Within an ML model of a dielectric-dependent hybrid + SOC, La0.5Y0.5Al0.5In0.5O3/NaSbO3 on La0.5Bi0.5AlO3(001) (remark: this method failed a lab check) is found to have a barrier height for electrons going from La0.5Y0.5Al0.5In0.5O3 to NaSbO3 of -3.39 eV.

YGeTe3 (P2_1/c, #14) was studied in ML-DFT (r2SCAN), where its formation energy from the elements equals -0.86 eV/atom.